Estimated by a model fitted to DFT

crystal & method & remark & result \\
\hline
film of Fm-3m scandium dodecaboride (111) on Pm-3m PrCd (100) & estimated r²SCAN+rVV10 & - & interface separation energy 4 J/m^2 \\
film of P63/mmc cobalt (10-10) on Pm-3m ZrIr3 (100) & estimated r²SCAN+rVV10 & - & interface separation energy 4.6 J/m^2 \\
film of P63/m Sr3GaN3 (0001) on Fm-3m lithium selenide (111) & estimated r²SCAN+rVV10 & - & interface separation energy 1.2 J/m^2 \\
Cmcm CaPtO3(110) on P42/nmc HfO2(001) & estimated r²SCAN+rVV10 & - & interface separation energy 2.2 J/m^2 \\
film of P21/m tantalum triselenide (001) on R3m Sb2TeSe2 (0001) & estimated r²SCAN+rVV10 & this method failed a lab check: work of separation & interface separation energy 0.3 J/m^2 \\
film of I-42m V3S (110) on P63/mmc strontium (0001) & estimated r²SCAN+rVV10 & - & interface separation energy 1.6 J/m^2 \\
P21/m HfSe3(001) on I4/mmm Ba2PbO4(110) & estimated r²SCAN+rVV10 & - & interface separation energy 0.4 J/m^2 \\
calcium (111) coating on magnesium aluminate (001) (spinel structure) & estimated r²SCAN+rVV10 & this method failed a lab check: a work of adhesion's change between two substrates & work of interfacial separation per unit area 0.6 J/m^2 \\